Estimates, from a fitted model

At 300 K, IrCu$_2$ has an ML-estimated bulk modulus B of 188 gigapascals.